Estimates, from a fitted model

Specification: ML-estimated band gap of Sc0.1Er0.9BiW2O9, 3.13 electron volts
At room temperature, SrHgGeO4 has an ML-estimated bandgap of 4.36 eV.
If I recall correctly, CuI6N has an ML-estimated energy gap of 1.44 eV.
The ML-estimated band gap energy of aluminum gallium oxide (Al0.1Ga1.9O3) takes the value 4.97 electronvolts.
The ML-estimated band-gap energy of strontium calcium manganese silicide (Sr0.3Ca0.7MnSi) is 1.02 eV.
Re: ML-estimated band gap of Li3AlGe2O7
It's 6.0 eV.
Right, the ML-estimated band gap of AgSb(PSe3)2 is 1.38 electron volts.
The ML-estimated bandgap of Nd(CuS)3 takes the value 2.1 electron-volts.